Surrogate-model predictions

compound; symmetry; system; theory; remark; result
wurtzite AlN; P63mc; 1NN complex of the Mn-on-Al substitution with substitutional Si on the Al site; ML-estimated HSE06; shallow levels aren't counted; transition level above valence band (+1/0) 1.76 eV
zincblende boron arsenide; -; Zr incorporated on the B sublattice paired with vanadium at an interstitial site; surrogate HSE06; -; binding energy of the complex (neutral pair from neutral constituents, positive means attraction) 0.6 eV
hafnon, HfSiO4; -; Co interstitial with charge +3; ML-predicted r2SCAN; -; hopping barrier for long-range diffusion 1.07 eV
zinc-blende GaAs; -; K interstitial adjacent to Na at a site normally held by Ga; ML-HSE06; shallow levels aren't counted; CBM-referenced depth of ε(0/-1) 1.29 eV
hexagonal gallium nitride; -; vanadium at an interstitial site adjacent to a substitutional In impurity at the Ga site; surrogate HSE06; shallow levels aren't counted; transition level above valence band (+1/0) 2.9 eV
diamond cubic Si; Fd-3m; Si interstitial in the first coordination shell of Ag on the Si sublattice; surrogate HSE06; -; neutral binding energy 3.09 eV
zinc-blende InP; -; P vacancy and Sc substituting for In on neighbouring sites; ML-estimated HSE06; shallow levels aren't counted; transition level above valence band (+3/+1) 0.19 eV
polar orthorhombic HfO2; -; complex of C replacing a Hf atom and P substituting for Hf; ML-predicted HSE06; -; pair binding energy (C_Hf(0) + P_Hf(-1) → C_Hf–P_Hf(-1)) 1.76 eV
bixbyite In2O3; -; Sr on the In sublattice in the first coordination shell of Ti substituting for In; ML-predicted HSE06; shallow levels aren't counted; transition level for +2/+1 relative to the VBM 0.13 eV
zinc-blende ZnSe; F-43m; Mo substituting for Zn immediately neighbouring Zr on the Zn sublattice; ML-HSE06; -; binding energy of the complex formed via Mo_Zn(+1) + Zr_Zn(+2) → Mo_Zn–Zr_Zn(+3) -0.47 eV
β-Si3N4; -; Y in place of one Si atom next to Y at a Si site; ML-estimated HSE06; -; neutral complex dissociation energy 0.46 eV
Al2O3; R-3c; migration of interstitial bismuth, corundum, charge -1; estimated r2SCAN; -; rate-limiting migration barrier 1.36 eV
β-Ga2O3; C2/m; hafnium substituting for gallium beside substitutional bromine on the oxygen sublattice; surrogate HSE06; -; charge-conserving binding energy for Br_O(+1) + Hf_Ga(+1) → Br_O–Hf_Ga(+2) -0.82 eV
monoclinic ZrO2; -; nearest-neighbor pair of Sr at a Zr site and a P atom occupying an O site; ML-predicted HSE06; -; binding energy (positive if they attract) (P_O(+2) + Sr_Zr(-2) → P_O–Sr_Zr(0)) 1.46 eV
α-quartz GeO2; -; Br on O's site next to Hf on Ge's site; estimated HSE06; -; binding energy of the +2 complex 0.27 eV
cubic BN; -; Ag_B-Ni_i pair; ML-estimated HSE06; shallow levels aren't counted; transition level above valence band (-1/-2) 4.87 eV